amorphous silicon yttrium aluminum oxynitride (Y/(Si+Y+Al) = 0.15, Al/(Si+Y+Al) = 0.13, N/(N+O) = 0.51); ML-r²SCAN+rVV10 (remark: a learned potential made the glass); Young's modulus E: 155 GPa
α-W(100)/hexagonal K$_{3}$As(0001) interface; ML-r²SCAN+rVV10 (remark: this method failed a lab check); work of separation per unit area: 1.15 J/m^2
crystalline Sc on amorphous ZrO2 with 4.5 O/nm² between them; ML-DFT (r2SCAN) (remark: a learned potential made the glass); work of separation with slabs frozen at the interface geometry: 4.84 J/m^2
K$_{4}$HgBi$_{2}$ in #166, (11$\bar{2}$6)-oriented surface; ML-r²SCAN+rVV10; IP: 2.74 eV
Ga$_{4}$As$_{3}$P in #215, Si on the Ga site (SiGa); ML-hybrid DFT (HSE06) (remark: further charges may be stable); (+/0) level relative to the valence band maximum: 1.66 eV
N$_{2}$O$_{3}$/GaN interface; ML-r²SCAN with hybrid band edges (remark: a learned potential made the glass; this method failed a lab check); conduction band offset (CBO, N$_{2}$O$_{3}$ relative to GaN): 2.67 eV
K$_{2}$Ba$_{2}$SbP in #62, (100)-oriented surface; ML-DFT (r2SCAN); IP: 2.02 eV
ZrSn$_{3}$O$_{8}$ in #164; ML-DFT (r2SCAN); electron effective mass: 0.34 m0
monolayer MoSSe (Se side down) on VS2; ML-r²SCAN+rVV10 with HSE06 band edges (remark: this method failed a lab check); Φ$_{Bn}$: 1.66 eV
amorphous Sb28S56Te16; ML-r²SCAN with HSE06's shift (remark: a learned potential made the glass; this method failed a lab check); predicted optical band gap (Tauc): 1.19 eV
Na$_{2}$Ga$_{2}$SnTe$_{4}$S in #6; ML-r²SCAN+rVV10 (remark: without LO-TO splitting); top zone-centre optical mode: 342 1/cm
Na$_{3}$CoF$_{6}$ in #14; ML-r²SCAN+U (remark: without LO-TO splitting); top zone-centre optical mode: 545 1/cm
amorphous Ta67Zr33 oxide; ML-r²SCAN+rVV10 (remark: a learned potential made the glass); density: 7.06 g/cm³
Mg$_{2}$Y on a Si(110) substrate; ML-r²SCAN with HSE06 band edges (remark: this method failed a lab check); Φ$_{Bn}$: 0.35 eV
AcTa2Pb2O10 in C2/m, (11-2) surface; ML-r²SCAN+rVV10; vacuum work function: 5.98 eV
Ge$_{3}$SeS$_{2}$ in #11, (001)-oriented surface, from the bulk band edges; ML-r²SCAN+rVV10; IP: 4.80 eV